{"formula": "LiCaSb", "sg": "F-43m", "case": "(210) surface", "xc": "ML-r²SCAN", "ionization potential [eV]": 4.0}
{"formula": "Tb4Mg2Fe7Se16", "sg": "P-1", "xc": "ML-r²SCAN", "remark": "4f levels left out", "predicted band gap [eV]": 0.2}
{"formula": "tetragonal Al8 Fe4 Sn1", "sg": "I4/mmm", "case": "(100) surface", "xc": "ML-r²SCAN", "surface energy [J/m2]": 1.4}
{"formula": "IrRh3S6", "sg": "F222", "xc": "ML-r²SCAN+rVV10", "hole mass [m_e]": 1.0}
{"formula": "monoclinic S8 Ta2 Ti1", "sg": "C2", "xc": "ML-r²SCAN", "bulk modulus [GPa]": 31}
{"formula": "amorphous Se-Ge-Sb (13 at.% Ge and 11 at.% Sb, balance Se)", "xc": "ML-r²SCAN+rVV10", "remark": "a learned potential made the glass", "formation energy [eV/atom]": -0.1}
{"formula": "monoclinic O5 Zn2 Zr4", "sg": "P2/m", "xc": "ML-r²SCAN", "plasma frequency [eV]": 2.7}
{"formula": "In0.3125Al0.6875As0.5625P0.4375/Hg0.125Zn0.5625Cd0.1875Mg0.125Se (substrate: InP(001))", "xc": "ML-HSE06 with spin–orbit coupling", "remark": "this method failed a lab check", "hole barrier from the first layer into the second [eV]": 0.5}
{"formula": "hexagonal Co2 N1 Sc4 Zr2", "sg": "P6_3/mmc", "xc": "ML-r²SCAN", "shear modulus [GPa]": 49}
{"formula": "CaCoZn2", "sg": "Cmcm", "case": "neutral Zn vacancy, Zn-rich", "xc": "ML-r²SCAN", "formation energy [eV]": 1.1}
{"formula": "monoclinic Ca2 N3 V1", "sg": "C2/c", "case": "(010) surface", "xc": "ML-r²SCAN", "ionization potential [eV]": 2.7}
{"formula": "orthorhombic O4 Pd1 Sc2", "sg": "Pbcn", "xc": "ML-GW (G₀W₀@r²SCAN)", "predicted band gap [eV]": 2.8}
{"formula": "β-Ga1.75Al0.25O3/β-Ga2O3 (substrate: β-AlGaO3(010))", "xc": "an ML model of a dielectric-dependent hybrid with spin–orbit coupling", "remark": "this method failed a lab check", "hole barrier from the first layer into the second [eV]": 0.0}
{"formula": "rhombohedral Ge8 P1 Zr3", "sg": "R-3m", "xc": "ML-r²SCAN+rVV10", "bulk modulus [GPa]": 107}
{"formula": "triclinic Ca7 Ga1 Ge24 W8", "sg": "P1", "case": "(111) surface", "xc": "ML-r²SCAN", "surface energy [J/m2]": 1.1}
{"formula": "orthorhombic N4 Sr3 W1", "sg": "Pmn2_1", "case": "terbium-for-strontium substitution (TbSr), at the chemical potential limit most favorable to the defect", "xc": "ML-r²SCAN with HSE06 band edges", "remark": "further charges may be stable", "formation energy with Fermi level in mid gap [eV]": 0.1}
{"formula": "cubic Fe1 Pd1 Sc2", "sg": "Fm-3m", "case": "(210) surface", "xc": "ML-r²SCAN", "work function [eV]": 3.5}
{"formula": "orthorhombic La1 Mo3 Sc1 Si4", "sg": "Cmmm", "xc": "ML-r²SCAN", "formation energy [eV/atom]": -0.6}
{"formula": "monoclinic Pt2 S6 Sn1", "sg": "C2/m", "case": "interstitial hydrogen atom (H(i))", "xc": "ML-r²SCAN+rVV10 with HSE06 band edges", "remark": "further charges may be stable", "transition level above valence band (0/-1) [eV]": 1.7}
{"formula": "monoclinic Cu2 Ge1 Ni1 Se4", "sg": "C2", "case": "(100) surface", "xc": "ML-r²SCAN", "surface energy [J/m2]": 0.4}
{"formula": "NdErB2N4", "sg": "R32", "case": "(10-14) surface", "xc": "ML-r²SCAN", "adsorption energy of H by r2SCAN [eV]": -0.3}
{"formula": "monolayer MoTe2 supported on AuAl2(111)", "xc": "ML-r²SCAN+rVV10 with HSE06 band edges", "remark": "this method failed a lab check", "electron barrier [eV]": 0.5}
{"formula": "Pd2In2O7 pyrochlore", "xc": "ML-HSE", "predicted band gap [eV]": 2.9}
{"formula": "amorphous Al71B26Ca3 oxide", "xc": "ML-r²SCAN", "remark": "a learned potential made the glass", "static dielectric constant": 7.3}
{"formula": "double perovskite NiMnLa2O6", "sg": "P2_1/c", "case": "(010) surface, from the bulk band edges", "xc": "ML-r²SCAN+U", "ionization potential [eV]": 5.9}
{"formula": "amorphous aluminum calcium boron silicon oxide (Al0.7Ca0.12B0.11Si0.07O1.475)", "xc": "ML-r²SCAN", "remark": "a learned potential made the glass", "static dielectric constant": 8}
{"formula": "tetragonal As2 Cs2 Mg1 Zn1", "sg": "P-4m2", "xc": "ML-r²SCAN+rVV10", "formation energy [eV/atom]": -0.7}
{"formula": "Pb0.5Sr0.5TiO3/LaSc0.5Al0.5O3 (substrate: KTaO3(001))", "xc": "an ML model of a dielectric-dependent hybrid with spin–orbit coupling", "remark": "this method failed a lab check", "hole barrier from the first layer into the second [eV]": 1.0}
{"formula": "monoclinic Sb", "sg": "C2/m", "case": "dilute V impurity", "xc": "ML-r²SCAN+rVV10", "heat of solution from its element [eV]": 0.8}
{"formula": "bilayer of Li2Sn(OH)6", "xc": "ML-r²SCAN+rVV10", "remark": "this method failed a lab check", "work of separation [J/m²]": 0.46}
{"formula": "tetragonal Ac1 Hg1 La2", "sg": "P4/mmm", "case": "(112) surface", "xc": "ML-r²SCAN", "work function [eV]": 2.9}
{"formula": "β-Al1.5In0.5O3/β-AlGaO3 on β-AlIn0.5Ga0.5O3(001)", "xc": "an ML model of a dielectric-dependent hybrid with spin–orbit coupling", "remark": "this method failed a lab check", "electron barrier from the first layer into the second [eV]": 0.0}